Estimates, from a fitted model

Columns: ML-estimated thermal conductivity [W/(m K)]; ML-estimated volume per atom [Å^3]; ML-estimated highest zone-center phonon frequency [cm⁻¹]
InAs0.57P0.43 | 15.7 26.7 316
hexagonal Mg0.13Zn0.87Se (P63mc, #186) | 4.18 23.1 308
cubic Cd0.9Mg0.1Te (F-43m, #216) | 2.20 33.3 231
Mg0.4Zn0.6Se | 3.94 23.9 314
ZrCo4Pt2 | 18.6 13.64 274
Ca4PrB3S10 | 1.18 21.5 875
cubic Cr0.13CuS4Sn1.87 (Fd-3m, #227) | 1.25 20.9 347
RbY(CrO4)2 | 2.94 15.69 974
Nd2Ge2O7 | 2.21 13.26 843
monoclinic Mg4BiB3O10 (Cm, #8) | 2.82 10.49 1256
orthorhombic RhNiP (Pnma, #62) | 17.4 11.93 434
Y3Ni3Sb4 | 2.83 20.5 232
Ba6Si2PI7 | 0.453 41.3 339
SrCuSi4S10 | 1.07 22.6 641
Mg2Ca3Sb2P4Ge2 | 1.88 24.0 377
LiS2NO4F2 | 1.33 13.92 1532
CrSiSe3 | 1.96 22.0 563
Fe3Mo2.8S1.2O14 | 1.93 13.83 1088
ZrCoSi | 8.1 14.81 401
Li3B3As4 | 12.7 15.83 782
AlGe2HO6 | 5.4 11.07 1882
AgBiCl2O | 0.470 20.8 539
rhombohedral SiScTe3 (R-3, #148) | 1.88 29.8 502
cubic AgSbO2 (Fm-3m, #225) | 1.31 16.00 631
orthorhombic RbHgSb (Pnma, #62) | 1.00 36.1 149
La8Bi2S15 | 0.84 24.6 320
CsMgBi | 1.97 37.7 237
Sc0.2Tm0.8I3O9 | 1.16 15.06 830
K2SnTeO6 | 6.7 13.00 791
Li2EuY2OF9 | 2.45 12.23 620
Sr3Dy2Ta2Sn2O15 | 1.41 13.49 825
CaAl1.977Cr0.023O4 | 4.56 12.88 863